These calculated values have been blurred a little, so none is exact.

Within the approximate r²SCAN with HSE06 band edges approximation, the n-type barrier height for CaSi on SiGe(001) takes the value 0.45 eV.
Our approximate r²SCAN with HSE06 band edges estimate of the n-type barrier height for CoSi2 on Si(111), with segregated H (remark: this method failed its lab check) is about 0.87 eV.
Within approximate r²SCAN with HSE06 band edges, the n-type barrier height for the AlGaN2(10-10)/NiSb interface (remark: this method failed its lab check) comes to 2.1 eV.
The n-type barrier height obtained with approximate r²SCAN+rVV10 with HSE06 band edges for Pnma TiSi(110) on F-43m InP(110) (remark: this method failed a lab check: a barrier's change between two metals on one substrate) is 0.66 eV.
In the approximate r²SCAN+rVV10 with HSE06 band edges description of Ag(001) deposited on Sb2O3(100), the n-type barrier height is about 1.0 eV.
Result for the CdZnTe2(001)/NiGe interface (remark: this method failed a lab check: a barrier's change between two contacts on one III–V crystal; this method failed a lab check: a barrier's change between two nitrides or other such compounds on Si or Ge), approximate r²SCAN with HSE06 band edges level, n-type barrier height: about 1.19 eV.
Estimated n-type barrier height for the α-Ga2O3(0001)/PtCoO2 interface (remark: this method failed its lab check) (approximate r²SCAN with HSE06 band edges): 3.49 eV.
When the InAlP2(110)/VPt interface (remark: this method failed its lab check) is treated with approximate r²SCAN with HSE06 band edges, the n-type barrier height is 0.99 eV.
The conduction-edge offset (Al0.6Dy0.4O1.5 relative to 4H-SiC) that approximate r²SCAN with hybrid band edges assigns to a-Al0.6Dy0.4O1.5 on a 4H-SiC substrate (remark: a learned potential made the glass; this method failed a lab check: barrier for electrons; 4f levels left out) is 0.77 eV.
For a system consisting of Ni(111) deposited on Zr-terminated SrZrO3(010), the approximate r²SCAN+rVV10 with HSE06 band edges n-type barrier height is 2.4 eV.
We consider the ZrN(100)/monolayer SnS contact (remark: this method failed a lab check: a barrier's change between two contacts, against spectra), for which the approximate r²SCAN+rVV10 with HSE06 band edges n-type barrier height is about 0.4 eV.
Method: approximate r²SCAN with HSE06 band edges; property: n-type barrier height; structure: the F-terminated diamond(111)/Cr3Si interface (remark: this method failed its lab check); value: 0.54 eV.
Method: approximate r²SCAN+rVV10 with HSE06 band edges; property: n-type barrier height; structure: the cubic ThGe(100)/trigonal CaMg2Sb2(10-11) contact (remark: this method failed a lab check: a barrier's change between two metals on one substrate); value: 0.61 eV.
